Estimated by a model fitted to DFT

## Pt3Sn(111) on a BaO-terminated cubic perovskite-type BaZrO3(001) substrate
ML-estimated r²SCAN+rVV10 results
remark: this method failed a lab check: a work of adhesion's change between two substrates
work of separation: 0.88 J/m²